Estimated by a model fitted to DFT

With estimated HSE06, we obtain for the nickel-molybdenum pair (Ni_i–Mo_Hf) in monoclinic HfO2 (space group P2_1/c) (remark: shallow levels aren't counted) a (−/2−) defect level above the top of the valence band of 5.19 eV.